Predictions of a model fitted to DFT for known or invented materials

Compound	Symmetry	System	Functional	Remark	Result
barium strontium tantalum fluoride Ba₂SrTaF₁₁	Cmc2₁, No. 36	-	ML-HSE	-	predicted VBM–CBM gap 7.32 eV
fluorite-structured CaF₂(110)/Ru(0001) interface	-	-	ML-r2SCAN+rVV10	this method failed a lab check	work of separation (WoS) 0.60 J m-2
CuMoO4	P2/c	(110) surface, from the bulk band edges	ML-HSE	-	E_vac − E_VBM 8.87 eV
glassy In₂O₃–Ga₂O₃–SnO₂ (56 mol% In₂O₃, 16.4 mol% Ga₂O₃, 27.6 mol% SnO₂)	-	-	ML-r²SCAN	a learned potential made the glass	zero-frequency dielectric constant 15.3
GaCuSeS	I2₁2₁2₁, No. 24	magnesium incorporated on the copper sublattice (MgCu)	ML-HSE	further charges may be stable	(+/0) thermodynamic transition level above the valence band edge 1.73 eV
P63/mmc Ti3Al(0001) on Cmcm ScSi(111)	-	-	ML-r2SCAN+rVV10	this method failed a lab check	work of interfacial separation 3.31 J m-2
Immm K₂PtS₂(011) grown on Pnma LaScO₃(100)	-	-	ML-r2SCAN+rVV10 with HSE06 band edges	-	valence band offset ΔE_v (positive if lower in LaScO₃) 2.12 eV
Al₃BeMgBO₈	Pmn2₁, No. 31	at 300 K	ML-r²SCAN	-	monoisotopic lattice thermal conductivity 18.2 W m⁻¹ K⁻¹
glassy (Y₂O₃)₀.₅₅₄(SiO₂)₀.₃₄₇(Nb₂O₅)₀.₀₉₉	-	-	ML-r2SCAN+rVV10	a learned potential made the glass	mass density (ρ) 4.72 g/cm³
a-SiO₂/a-HfO₂ (oxide layer: 75% Bi + 25% Ge)	-	-	ML-r²SCAN	a learned potential made the glass; this method failed a lab check; the HfO2 is largely crystalline	ΔV_th -0.615 V
cobalt containing dissolved palladium at 700 kelvin	-	-	ML-r²SCAN	-	Gibbs free energy of grain boundary segregation -0.31 eV
ZnO(101̄0) covered by FeAs	-	-	ML-r²SCAN	-	interfacial energy σ 1.53 J m-2